compound	symmetry	system	theory	remark	result
HfMgGaFe31CoNi	P1	(10-1) surface	ML-r²SCAN	-	surface energy 2.24 J/m²
Mo₂C(110) (ζ-Fe2N type)–Al(001) interface	-	-	ML-r2SCAN+rVV10	this method failed a lab check	work of separation 3.76 J/m²
ZnRh2Se4	Fd-3m	interstitial H	ML-HSE	further charges may be stable	transition level above valence band (0/-1) 1.08 eV
monoclinic V₂O₅(001) on cubic Ge(111)	-	-	ML-r2SCAN+rVV10	this method failed a lab check	work of separation 1.29 J/m²
Zr3Ga4BN9	I4/mcm	-	ML-r²SCAN	-	energy of formation -0.93 eV per atom
In0.875Al0.125As/In0.8125Al0.1875As on In0.5Al0.5As(110)	-	-	ML-HSE06 + SOC	this method failed a lab check	electron barrier from the first layer into the second 0.08 eV
FNO₃V₂	C2/c, monoclinic	fluorine self-interstitial	ML-HSE	further charges may be stable	transition level above valence band (0/-1) 1.87 eV
Mn5IrPt4	P4/m	(210) surface	ML-BEEF-vdW, on RPBE's structures	-	adsorption energy of S by BEEF-vdW -1.99 eV
YZn3Si	P4mm	-	ML-r²SCAN	-	bulk modulus 94 GPa
Au₂CdSn	Pm, monoclinic	(101̄) face	ML-r²SCAN	-	surface energy 0.57 J/m²
Mo₅Si₃(101) (W5Si3 type)–Ti(0001) interface	-	-	ML-r2SCAN+rVV10	this method failed a lab check	work of separation 4.89 J/m²
CaCrO₈V₂	P4/n, tetragonal	-	ML-HSE	-	estimated band gap 2.71 eV
BiCsSr	Pnma, orthorhombic	(113) face, from the bulk band edges	ML-HSE	-	ionization potential 3.08 eV
IrNi₂Te₆	P3̄1m, trigonal	-	ML-r2SCAN+rVV10	-	shear modulus 28.0 GPa
Cl₂HY	P6₃/mmc, hexagonal	(0001) face	ML-r2SCAN+rVV10	-	ionization potential 7.65 eV
I₆NbNd₃O₄	P6₃/m, hexagonal	-	ML-HSE	4f levels left out	estimated band gap 2.06 eV
KTaO₃(110) (cubic perovskite type)–Pb(111) interface	-	-	ML-r2SCAN+rVV10	this method failed a lab check	work of separation 0.39 J/m²
bcc Ta(110) on top of γ-Sr₂GeSe₄(100), coincidence cell 2	-	-	ML-r2SCAN+rVV10 with HSE06 band edges	this method failed a lab check	electron barrier 0.59 eV
LiRu₄Ta₃	R3̄m, rhombohedral	(0001) face	ML-r²SCAN	-	work function 3.56 eV
Mg₂Sb₂SiTe	I4̄m2, tetragonal	tellurium monovacancy	ML-DD-RSH-CAM	further charges may be stable	transition level above valence band (+1/0) 0.70 eV
amorphous Te₀.₅₈Ba₀.₂₈Pb₀.₁₄O₁.₅₈	-	-	ML-r2SCAN+rVV10	a learned potential made the glass	Young's modulus 31.8 GPa
CrP₄Zn₃	I4̄2m, tetragonal	-	ML-r2SCAN+rVV10	-	shear modulus 36.1 GPa
Pt₉Si	C2/m, monoclinic	(110) face	ML-r²SCAN	-	work function 5.45 eV
EuY9Mg2Cu2Ag	P4/mmm	-	ML-r²SCAN	-	plasma frequency 2.04 eV